Machine-learning estimates, not calculations

Formula, Space group, System, Theory, Remark, Result
polar orthorhombic HfO2, Pca21, complex of Na at an interstitial site and a F-for-O substitution (Na_i–F_O), ML-predicted HSE06, -, "binding energy (F_O[−1] + Na_i[−1] → (F_O-Na_i)[−2], isolated defects minus complex) 0.91 eV"
corundum (Al2O3), -, complex of a Si-for-O substitution and a K-for-Al substitution (Si_O–K_Al), ML-predicted HSE06, -, "binding energy (K_Al[−1] + Si_O[+6] → (K_Al-Si_O)[+5], isolated defects minus complex) 6.1 eV"
3C-SiC, -, complex of Mn at an interstitial site and a Te-for-Si substitution (Mn_i–Te_Si), ML-predicted HSE06, shallow levels aren't counted, (+2/+1) charge transition level above the VBM 1.83 eV